crystal; functional; remark; result
β-Al₁.₂₅In₀.₅Ga₀.₂₅O₃/β-(Al₀.₃₇₅Ga₀.₆₂₅)₂O₃, strained to β-Al₀.₅Ga₁.₅O₃ (001); an ML model of a dielectric-dependent hybrid + SOC; this method failed a lab check; VBM of β-Al₁.₂₅In₀.₅Ga₀.₂₅O₃ relative to β-Al₀.₇₅Ga₁.₂₅O₃ 0.04 eV
LaSc0.5In0.5O3/CaZrO3 on SrTiO3(001); an ML model of a dielectric-dependent hybrid + SOC; this method failed a lab check; VBM of LaSc₀.₅In₀.₅O₃ relative to CaZrO₃ 0.49 eV
KNbO3/BiScO3 on PbSn0.5Ti0.5O3(001); an ML model of a dielectric-dependent hybrid + SOC; this method failed a lab check; VBM of KNbO₃ relative to BiScO₃ -0.63 eV
KSbO₃/KTaO₃, strained to LaAlO₃ (001); an ML model of a dielectric-dependent hybrid + SOC; this method failed a lab check; VBM of KSbO₃ relative to KTaO₃ -0.29 eV
PbTiO₃/KNbO₃, strained to Ba₀.₅Pb₀.₅TiO₃ (001); an ML model of a dielectric-dependent hybrid + SOC; this method failed a lab check; VBM of PbTiO₃ relative to KNbO₃ 0.99 eV
Ba₀.₅Pb₀.₅TiO₃/LaAl₀.₅Y₀.₅O₃, strained to NaTaO₃ (001); an ML model of a dielectric-dependent hybrid + SOC; this method failed a lab check; VBM of Ba₀.₅Pb₀.₅TiO₃ relative to LaAl₀.₅Y₀.₅O₃ 1.13 eV
Ca₀.₅Pb₀.₅TiO₃/PbSnO₃, strained to La₀.₅Bi₀.₅In₀.₅Lu₀.₅O₃ (001); an ML model of a dielectric-dependent hybrid + SOC; this method failed a lab check; VBM of Ca₀.₅Pb₀.₅TiO₃ relative to PbSnO₃ 0.61 eV
SrZr0.25Sn0.75O3/KTa0.5Sb0.5O3 on SrTiO3(001); an ML model of a dielectric-dependent hybrid + SOC; this method failed a lab check; VBM of SrZr₀.₂₅Sn₀.₇₅O₃ relative to KTa₀.₅Sb₀.₅O₃ 0.06 eV